Estimates for ideal, clean interfaces

* Pm-3m MgAu(110) on Ccce AuSn4(001): ML-estimated r²SCAN+rVV10 work of separation W_sep 1.2 J m⁻²
* V(110) on BiOCl(001) (matlockite structure): ML-estimated r²SCAN+rVV10 (remark: this method failed a lab check: a work of adhesion's change between two substrates) work of separation W_sep 1.59 J m⁻²
* tetragonal Y₂BiO₂(001) with an orthorhombic Mo₂C(010) overlayer: ML-estimated r²SCAN+rVV10 work of separation W_sep 2.72 J m⁻²
* zircon TbVO₄(110) with a γ-Ni(110) overlayer: ML-estimated r²SCAN+rVV10 (remark: this method failed a lab check: work of separation) work of separation W_sep 1.58 J m⁻²
* B1 NdSb(100) with a cubic YPt₃(100) overlayer: ML-estimated r²SCAN+rVV10 work of separation W_sep 2.73 J m⁻²
* rhombohedral NaYS₂(0001) with an orthorhombic BaB₂Se₆(001) overlayer: ML-estimated r²SCAN+rVV10 work of separation W_sep 0.28 J m⁻²
* monoclinic Al₂O₃(100) with a tetragonal MgSiAs₂(001) overlayer: ML-estimated r²SCAN+rVV10 work of separation W_sep 0.6 J m⁻²
* tetragonal CuMnAs(100) with a hexagonal Cr₂AlC(0001) overlayer: ML-estimated r²SCAN+rVV10 work of separation W_sep 3.9 J m⁻²
* cubic CoGa(110) with a rutile-type IrO₂(110) overlayer: ML-estimated r²SCAN+rVV10 work of separation W_sep 2.28 J m⁻²
* cubic CoO(100) with a cubic CdS(100) overlayer: ML-estimated r²SCAN+rVV10 work of separation W_sep 0.96 J m⁻²
* cubic CdF₂(111) with a CsCl-type YbPd(110) overlayer: ML-estimated r²SCAN+rVV10 (remark: this method failed a lab check: work of separation) work of separation W_sep 1.9 J m⁻²
* trigonal La₂O₂S(011̄1) with a rhombohedral Ti₂O₃(112̄0) overlayer: ML-estimated r²SCAN+rVV10 (remark: this method failed a lab check: work of separation) work of separation W_sep 0.89 J m⁻²